Machine-learning estimates, not calculations

When the As_N–Y_Ga pair in GaN (gallium nitride) is calculated with ML-estimated hybrid DFT (HSE06), the E_bind for Fermi energy at the valence band edge (energy released on pairing) is 0.01 eV.
We ran ML-estimated hybrid DFT (HSE06) on Lu on Hf's site next to Si on Hf's site in HfO2 in Pca21 and found that its E_bind for neutral defects (energy released on pairing) is 0.79 eV.
When In on Si's site next to Mo on Si's site in diamond cubic Si in Fd-3m is calculated with ML-estimated hybrid DFT (HSE06), the E_bind for Fermi energy at mid-gap (energy released on pairing) is 1.3 eV.
We ran ML-estimated hybrid DFT (HSE06) on the Pt_C–Mn_i pair in 4H-silicon carbide in P6_3mc, No. 186 and found that its E_bind for (Pt_C–Mn_i)^× formed from Pt_C^× + Mn_i^× (energy released on pairing) is 1.75 eV.
We ran surrogate hybrid DFT (HSE06) on the Si_Ga–Cl_i pair in beta-gallium(III) oxide in C2/m, No. 12 and found that its E_bind for neutral defects (energy released on pairing) is 1.04 eV.
We ran estimated hybrid DFT (HSE06) on the Y_Zn–Li_i pair in InGaZnO4 (IGZO) in P2/m, No. 10 (alloy with ordered site occupancy) and found that its E_bind for Fermi energy at the conduction band edge (energy released on pairing) is -0.26 eV.
We ran estimated hybrid DFT (HSE06) on Re on Zr's site next to a vacancy of Zr in monoclinic ZrO2 in P21/c and found that its E_bind for (Re_Zr–V_Zr)′′′ formed from Re_Zr^• + V_Zr′′′′ (energy released on pairing) is 1.17 eV.
We ran surrogate hybrid DFT (HSE06) on the Nb_Al–Be_i pair in corundum (aluminum oxide) and found that its E_bind for (Nb_Al–Be_i)^× formed from Nb_Al^× + Be_i^× (energy released on pairing) is 1.42 eV.
We ran ML-estimated hybrid DFT (HSE06) on Re on In's site next to Zn on In's site in bixbyite In2O3 in Ia-3 and found that its E_bind for Fermi level at the host's own trapped hole's level (energy released on pairing) is 0.54 eV.
When the Fe_Al–W_Al pair in AlN (aluminum nitride) is calculated with ML-estimated hybrid DFT (HSE06), the E_bind for (Fe_Al–W_Al)^•• formed from Fe_Al^× + W_Al^•• (energy released on pairing) is 0.26 eV.